Surrogate-model predictions

Crystal; Method; Remark; Result
TaN(11-20) (P-6m2)/bct Pa(110) stack; ML-estimated r²SCAN+rVV10; -; interface separation energy 4.56 J/m^2
Fd-3m NdPt2(110) on P42/mnm IrO2(101); ML-estimated r²SCAN+rVV10; -; interface separation energy 3.49 J/m^2
rhombohedral B₁₃C₂(0001)/rhombohedral Ba₃As₂O₈(0001) stack; ML-estimated r²SCAN+rVV10; this method failed a lab check: work of separation; interface separation energy 2.7 J/m^2
tetragonal CuInS₂(110)/orthorhombic Pb₂OClF(010) stack; ML-estimated r²SCAN+rVV10; -; interface separation energy 0.49 J/m^2
orthorhombic HfSi₂(010)/orthorhombic Sr₂Si(001) stack; ML-estimated r²SCAN+rVV10; this method failed a lab check: work of separation; interface separation energy 1.63 J/m^2
tetragonal Pd₄S(001)/tetragonal Pt₂Si(100) stack; ML-estimated r²SCAN+rVV10; -; interface separation energy 3.42 J/m^2
Fd-3m LiGa(110) on Pca21 PtGeSe(010); ML-estimated r²SCAN+rVV10; this method failed a lab check: work of separation; interface separation energy 1.21 J/m^2
cubic HoTl(110)/cubic Laves phase ZrW₂(110) stack; ML-estimated r²SCAN+rVV10; -; interface separation energy 3.47 J/m^2
trigonal PtSe₂(0001)/cubic AlP(111)A stack; ML-estimated r²SCAN+rVV10; this method failed a lab check: work of separation; interface separation energy 0.74 J/m^2
trigonal SiO₂(10-10)/orthorhombic CaSc₂O₄(001) stack; ML-estimated r²SCAN+rVV10; -; interface separation energy 2.44 J/m^2
Pm-3m SrHg(110) on Fm-3m Na2O(110); ML-estimated r²SCAN+rVV10; this method failed a lab check: work of separation; interface separation energy 1.41 J/m^2
Fm-3m Au(111) on P-3m1 Ta2C(01-11); ML-estimated r²SCAN+rVV10; -; interface separation energy 3.04 J/m^2
AgMg(110) on MgF2(110) (rutile structure); ML-estimated r²SCAN+rVV10; this method failed a lab check: a work of adhesion's change between two substrates; work of interfacial separation per unit area 0.61 J/m^2
I4/mcm W5Si3(110) on Fm-3m Pt(110); ML-estimated r²SCAN+rVV10; -; interface separation energy 5.16 J/m^2
Fm-3m Pd(110) on Pm-3m RbAu(110); ML-estimated r²SCAN+rVV10; this method failed a lab check: work of separation; interface separation energy 1.8 J/m^2
hexagonal TaSi₂(10-10)/orthorhombic LiC(101) stack; ML-estimated r²SCAN+rVV10; this method failed a lab check: work of separation; interface separation energy 1.43 J/m^2